Approximate values from a learned model for materials that may not exist (not simulated directly)

Calculations on melt-quenched amorphous Fe51Ni19Cu10P20 with ML-r²SCAN (remark: a learned potential made the glass) yield a formation energy per atom (E_form) of -0.12 eV atom⁻¹.
With ML-HSE, we obtain for a BaSbAgSe3(001) slab (Pnma, orthorhombic) (from the bulk band edges) an ionization potential (IP) of 5.16 eV.
With ML-r²SCAN, we obtain for V8Nb5TiTa5Se (P-62m, hexagonal) a free-carrier plasma frequency of 2.44 eV.
With ML-r²SCAN, we obtain for Sr8Ca12Ni5Te15 (P-3) a predicted Eg of 0.21 eV.
Calculations on glassy 55WO3·45ZrO2 with ML-r²SCAN with HSE06's shift (remark: a learned potential made the glass; this method failed a lab check) yield a predicted band gap energy by the Tauc method of 4.18 eV.
With ML-r²SCAN, we obtain for Mg2InO5B (P2/m, monoclinic) (temperature: 300) a direction-averaged phonon thermal conductivity of the isotopically pure crystal at 300 K from the Boltzmann transport equation with r2SCAN of 9.6 W/(m·K).
With ML-r²SCAN+rVV10, we obtain for Co3Fe5Mn2As5I5 (P2_1, monoclinic) an enthalpy of formation of -0.20 eV atom⁻¹.
Calculations on Sr3Pt in contact with a-SiO2 with ML-r²SCAN (remark: a learned potential made the glass; this method failed a lab check) yield an effective work function of the metal on the dielectric of 2.85 eV.
Calculations on H_i in Sn3Sr9O2 (P-3m1, trigonal) with an ML model of the study of a defect (r²SCAN, against HSE06's band edges) (remark: further charges may be stable) yield an E_form (mid-gap Fermi level, growth conditions favoring the defect) of 0.15 eV.
Calculations on Ti6CN2 (P4_2/mnm, tetragonal) with ML-r²SCAN yield a predicted Eg of 0.00 eV.
Calculations on monolayer α-In2Se3 (tetrahedral In down) on a VS2 electrode with ML-r²SCAN+rVV10 yield an energy per unit area to separate the interface into unrelaxed slabs of 0.25 J/m2.
Calculations on Al4LaSe8 (R-3m, rhombohedral) with ML-r²SCAN+rVV10 yield a free-carrier plasma frequency of 1.60 eV.
With an ML model of a dielectric-dependent hybrid+SOC, we obtain for KSb0.5Ta0.5O3/KNbO3 on a (001) GdScO3 substrate (remark: this method failed a lab check) a ΔEv (KTa0.5Sb0.5O3 relative to KNbO3) of -0.50 eV.
Calculations on glassy 57WO3·43TeO2 with ML-r²SCAN with HSE06's shift (remark: a learned potential made the glass; this method failed a lab check) yield a predicted band gap energy by the Tauc method of 3.68 eV.
Calculations on a PtSn/Ga2AsP (001) Schottky contact with ML-r²SCAN yield a γ_int of 0.89 J/m2.
With ML-r²SCAN, we obtain for a neutral Zr vacancy in Zr3Ga (P42/n) (Zr-rich) an E_f of 2.64 eV.
With ML-r²SCAN+rVV10, we obtain for C8H15BrN4O3 (P-1) a valence-band hole effective mass of 10.1 m0.
Calculations on the Sr (001)/rutile-type ZnF2 (110) interface with ML-r²SCAN+rVV10 with HSE06 band edges yield an n-SBH of 0.37 eV.
Calculations on NiSO4 (P2/c) with ML-HSE yield a high-frequency dielectric constant of 3.01.
With ML-r²SCAN+rVV10, we obtain for the CrS2 homobilayer (remark: this method failed a lab check) an interlayer separation energy of 0.387 J/m2.
Calculations on a Ca4SiSe2(130) slab (Cmcm, orthorhombic) with ML-r²SCAN yield an ionization potential (IP) of 3.04 eV.
Calculations on glassy 49.3Sc2O3·38.8SrO·11.9SiO2 with ML-HSE (remark: a learned potential made the glass) yield a predicted band gap including tail states of 4.98 eV.
With ML-r²SCANh, we obtain for TiSi7As8S8 (P1) an enthalpy of formation of -0.46 eV atom⁻¹.
Calculations on Sn3Se7 (F4_132, cubic) with ML-r²SCAN+rVV10 yield a free-carrier plasma frequency of 0.53 eV.